Estimates, from a fitted model

Columns: ML-estimated Debye temperature [K]; ML-estimated formation enthalpy [eV/atom]
BaGa2Rh2, 227 -0.67
AsIrSb, 354 -0.48
ZrZn₃O, 348 -1.1
SrSn3B, 212 -0.30
ordered Al₀.₇₅In₀.₂₅As, 341 -0.51
Na3Mn2IrO6, 397 -1.8
CaNi₂O₂, 399 -1.6
VPtNi₂, 397 -0.24
Cr2RuPt, 426 -0.15
TmOs4P12, 488 -0.62
Ti₁.₆Ni₂Sn₁.₄, 354 -0.49
V₀.₁₅Nb₀.₈₅, 273 -0.02
ZrGaSb, 315 -0.70
IrRu₃, 499 -0.04
Ti₃Al₀.₈Ga₀.₂, 474 -0.28
NbCoAs, 390 -0.58